Estimates, from a fitted model

# ML-estimated volume modulus [gigapascals]; ML-estimated volume per atom [Å³]; ML-estimated total thermal conductivity [W/(m K)]; ML-estimated polycrystalline Young's modulus [GPa]
PrNbFeP (Im3̄m) 119, 18.20, 5.9, 160
KCrH₄N₄O₁₀ 20.6, 12.04, 1.49, 26
BaMnH9 (P63/mmc) 27.1, 9.94, 2.27, 47
Ho₆Si₁₅C₃N₂₂ 165, 11.39, 8.1, 280
Mn₀.₉₈Mg₀.₀₀₆₂Ba₀.₀₀₃₈Ca₀.₀₁CO₃ 110, 10.40, 3.85, 120
LaPd₂Al 85, 20.4, 22.1, 80
TiYS₃ 80, 19.57, 1.15, 100
Zr₀.₁Ti₀.₉C₀.₉₁ 237, 10.93, 33.6, 440
AlSI (Pmmn) 14.5, 30.6, 2.31, 22
TiFO 125, 11.23, 3.23, 150
NaSmMgWO₆ (C2/m) 131, 11.82, 2.30, 170
HoCrSb3 80, 23.6, 8.9, 90
Ti₃Si₀.₅₆Ge₀.₄₄C₂ 172, 12.10, 31.7, 320
Mo3Sb5.51Te1.49 111, 22.5, 3.90, 150
CeIn7Ag2 62, 23.9, 24.9, 71
NdSe₂ 74, 24.4, 3.15, 90
LaZnRu 85, 20.6, 6.1, 74
WO₁.₅S₀.₅ (P2₁/c) 152, 12.77, 20.0, 210
ZrSi₂O₆ 122, 12.53, 7.9, 180
Si2P 56, 19.50, 33.1, 110
NaCaF₃ 57, 13.81, 3.66, 78
Cu₄NaAu₁₀ClO₁₈F₂ 98, 13.71, 3.02, 75
KRu2I7 13.7, 36.0, 0.73, 17
PtAu 227, 15.83, 124, 140